All results below come from a machine-learned surrogate that estimates what the named method would give; none is a calculation or measurement. Some random noise has been added.

Within estimated HSE06, the pairing energy (isolated neutral defects minus neutral pair, positive if bound) for a defect pair in anatase TiO2 with the Li_i defect next to the C-on-O substitution comes to 2.77 eV.
Within the estimated r2SCAN+rVV10 approximation, the work of separation for the interface between NiAl(110) and Ti2N(110) (anti-rutile structure) containing N at 1/3 monolayer coverage (remark: this method has passed no lab check, and failed one on pairs that react) takes the value 2.2 J/m².
In estimated r2SCAN+rVV10, the relaxed work of separation associated with the Pt(111)/rutile-type SnO2(101) boundary decorated with 12.0 H atoms per square nanometre (remark: this method failed a lab check: a work of adhesion's change between two substrates) is about 0.8 J/m2.
This section concerns a film of Pt(111) on Ti-ended Ti2AlC(0001) (211 MAX structure) with a sheet density of 7.1e14 Cl atoms per cm² at the interface (remark: this method has passed no lab check, and failed one on pairs that react), whose work of separation (relaxed, with the impurity staying on whichever surface gives the lower energy) in estimated r2SCAN+rVV10 is 0.5 J/m².
Estimated r2SCAN | interstitial Mo sitting between the La (fcc) film and the Si(001) surface (remark: an idealized interface) | segregation energy (minimum dopant energy over interface sites minus its energy within the semiconductor) | -2.2 eV
The entry for a single Cr interstitial directly beside F on the O sublattice in polar orthorhombic HfO2 records the estimated HSE06 association energy (energy released on pairing, with all species neutral) as -0.5 eV.
If you need the interface segregation energy (referenced to the dopant inside the semiconductor, negative if the best interface site attracts it) for interstitial Hf at the Si(110) face beneath a layer of Er3Si5 (AlB2 type with ordered vacancies) (remark: an idealized interface), estimated r2SCAN gives -2.5 eV.
At the estimated HSE06 level, the binding energy for one As atom in place of a host O atom and the Bi-on-O substitution on neighbouring sites in Si2N2O (Cmc21) (remark: all defects neutral) is about 0.8 eV.
We report the estimated HSE06 pair binding energy for a complex of one Cr atom in an interstitial position and Nb substituting for Sn at nearest-neighbour separation in litharge-type SnO (remark: all defects neutral) as 0.4 eV.
Within the estimated HSE06 approximation, the neutral-state binding energy for 3C-SiC containing an interstitial Cu atom and one Cr atom in an interstitial position as nearest neighbours takes the value 1.27 eV.
Q: What is the estimated HSE06 interstitial trapping energy for the In2V cluster in germanium after capturing the Al_i defect (remark: all defects neutral)? A: 4.0 eV.
For the relaxed separation work (lower of the values for leaving the impurity on the film or on the substrate) of Cu(111) on TeO2(101) (paratellurite structure) with an amount of S equivalent to 0.56 ML where the two meet (remark: not checked against measurements), estimated r2SCAN yields about 0.00 J/m2.
Turning to Te on the Si sublattice at the SiGe(001) face beneath a layer of V3Ge (remark: an idealized interface), the estimated r2SCAN segregation energy (final minus initial energy as the dopant leaves the semiconductor interior for the best interface site) amounts to about -2.0 eV.
Estimated HSE06 | Ge (Fd-3m) containing a single Al interstitial attached to a single PV defect (remark: all defects neutral) | binding energy of the added interstitial | 5.63 eV
